Learned estimates of DFT results for known or invented materials (not first-principles results)

* amorphous C70H30 at 1.872 g/cm³: ML-r²SCAN+rVV10 (remark: a learned potential made the glass) energy of formation 0.25 eV/atom
* N3 Nb2 (Pnma), migration of the N vacancy, path: the easiest: ML-r²SCAN on a learned potential's paths migration energy barrier 1.40 eV